Estimated by a model fitted to DFT

ML-r2SCAN predicts that mobile interstitial Cl carrying total charge +3 in Y3Al5O12 (garnet) has an activation energy for migration of 1.8 eV. estimated HSE06 predicts that a cobalt atom at an interstitial site beside a chlorine interstitial in diamond (C) (remark: shallow levels aren't counted) has an energy of the -1/-2 transition above the valence band top of 5.23 eV. ML-HSE06 predicts that the +1 state of the interstitial P atom in HfSiO4 [I41/amd] (zircon-type) has a long-range migration barrier of 1.13 eV. ML-estimated HSE06 gives Be on In's site next to Ga on In's site in bixbyite In2O3 an energy lowering upon pairing, Be_In(0) + Ga_In(0) → Be_In–Ga_In(0) of 0.12 eV. ML-predicted HSE06 predicts that the first-neighbour pair formed by C substituting for O and one Cr atom in an interstitial position in tetragonal SnO has a reaction energy gain for C_O(0) + Cr_i(+3) → C_O–Cr_i(+3) of 0.89 eV. ML-r2SCAN predicts that the -1 state of Sb in interstitial configuration in wurtzite BeO has a migration energy of 1.29 eV. ML-predicted DFT-r2SCAN gives vanadium migration by the interstitial mechanism in La2O3 [P-3m1] (hexagonal, charge +1) a migration barrier of 1.28 eV. ML-predicted r2SCAN predicts that H_int in charge state +1 in SiO2 [P3221] (α-quartz) has a migration energy of 0.51 eV. ML-estimated HSE06 gives a complex of one Re atom in place of a host Hf atom and a vacancy on the Zr sublattice at nearest-neighbour separation in HfZrO4 [Pc] (an ordered alloy) (remark: shallow levels aren't counted) a transition level above valence band (-5/-6) of 5.41 eV. ML-HSE06 predicts that the Ge_Al-C_i pair in wurtzite AlN [P63mc] has a Fermi-level-dependent binding energy at the valence band's top of -2.65 eV. ML-predicted HSE06 predicts that Cl on the Ge sublattice directly beside Bi at a site normally held by Ge in germanium (remark: shallow levels aren't counted) has a transition level above valence band (+2/+1) of 0.34 eV. estimated r2SCAN predicts that interstitial H atoms with charge -1 in ZnTe [F-43m] (zinc-blende) has a migration barrier of 0.85 eV.